Sr2Pd3Sb4 (I4/mmm) by ML-r²SCAN => interband ε2 (0.75 eV) 44
CuHf2Ni (R-3m, #166) by ML-r²SCAN => interband ε2 (0.75 eV) 53
AlAuCu4 (C2/m, #12) by ML-r²SCAN => interband ε2 (0.75 eV) 39
C4Ca3Ru (Pbam, #55) by ML-r²SCAN => interband ε2 (0.75 eV) 9
CaCoIn2 (Cmcm, #63) by ML-r²SCAN => interband ε2 (0.75 eV) 34
AuMgCo (C2/m) by ML-r²SCAN => interband ε2 (0.75 eV) 41
Ba2Ge3La6Y (Cmcm, #63) by ML-r²SCAN => interband ε2 (0.75 eV) 35
AlPd9Ti2 (P-3, #147) by ML-r²SCAN => interband ε2 (0.75 eV) 28
PdPtSn4 (P4/mmm, #123) by ML-r²SCAN => interband ε2 (0.75 eV) 30
Fe6Cu16Si15Ni2 (I4mm) by ML-r²SCAN => interband ε2 (0.75 eV) 44
Hf3V2Fe2IrRu2 (P-3m1) by ML-r²SCAN => interband ε2 (0.75 eV) 55
Ga2RuV (Fm-3m, #225) by ML-r²SCAN => interband ε2 (0.75 eV) 19